Machine-learning estimates for materials that may not exist (not calculations):

PtPdBa2S2O12 [P312, no. 149] / ML-r2SCAN shifted to the HSE06 gap / birefringence at 589 nm: 0.238
CoAl2F8 [C2/c, no. 15] / ML-r2SCAN+U+rVV10 shifted to the HSE06 gap / birefringence at 589 nm: 0.0146
PaRbOCl4 [Pbca, no. 61] / ML-r2SCAN+rVV10 shifted to the HSE06 gap / birefringence at 589 nm: 0.045
Mg8Sb5Cl [I-4] / ML-r2SCAN+rVV10 shifted to the HSE06 gap / birefringence at 589 nm: 0.111
In2Pb2S5 [C2/m, no. 12] / ML-r2SCAN shifted to the HSE06 gap / birefringence at 589 nm: 0.41
Sr5P2OS [Cmc2_1, no. 36] / ML-r2SCAN+rVV10 shifted to the HSE06 gap / birefringence at 589 nm: 0.149
CsRb2Lu3Si3O12 [P1] / ML-r2SCAN shifted to the HSE06 gap / birefringence at 589 nm: 0.0167
Ag2MgP2Se6 [C2/c] / ML-r2SCAN+rVV10 shifted to the HSE06 gap / birefringence at 589 nm: 0.52
LaTl2KBr6 [R3, no. 146] / ML-r2SCAN shifted to the HSE06 gap + spin-orbit coupling / birefringence at 589 nm: 0.030
SiBPN4 [R3, no. 146] / ML-r2SCAN shifted to the HSE06 gap / birefringence at 589 nm: 0.025
SnCa4S5 [C2/m, no. 12] / ML-r2SCAN shifted to the HSE06 gap / birefringence at 589 nm: 0.0203
AgZn2Al13Sr10S32 [P1, no. 1] / ML-r2SCAN shifted to the HSE06 gap / birefringence at 589 nm: 0.0217
W3SnKCsO12 [C2, no. 5] / ML-r2SCAN shifted to the HSE06 gap / birefringence at 589 nm: 0.069
InMnLa3S7 [P6_3, no. 173] / ML-r2SCAN shifted to the HSE06 gap + spin-orbit coupling / birefringence at 589 nm: 0.033
K3InSe3 [C2/m] / ML-r2SCAN+rVV10 shifted to the HSE06 gap / birefringence at 589 nm: 0.103
C17H16Se4S2 [C2/c, no. 15] / ML-r2SCAN+rVV10 shifted to the HSE06 gap / birefringence at 589 nm: 0.69
ordered Cs0.75Li0.25F [I4/mmm, no. 139] / ML-r2SCAN shifted to the HSE06 gap / birefringence at 589 nm: 0.0046
BiNb3Ba6O7F16 [P4mm, no. 99] / ML-r2SCAN shifted to the HSE06 gap / birefringence at 589 nm: 0.101
ScLiK2F6 [Fm-3m, no. 225] / ML-r2SCAN shifted to the HSE06 gap / birefringence at 589 nm: 0.0023
Sn2Tl2Li4KBr15 [P2_1, no. 4] / ML-r2SCAN+rVV10 shifted to the HSE06 gap / birefringence at 589 nm: 0.034
CsGeIO6 [P312] / ML-r2SCAN shifted to the HSE06 gap / birefringence at 589 nm: 0.041
MgGeF6 [R-3, no. 148] / ML-r2SCAN shifted to the HSE06 gap / birefringence at 589 nm: 0.0018
Ti5Mn3O16 [Cm, no. 8] / ML-r2SCAN+U shifted to the HSE06 gap / birefringence at 589 nm: 0.147
ZnCeH3S [P-1, no. 2] / ML-r2SCAN shifted to the HSE06 gap / birefringence at 589 nm: 0.113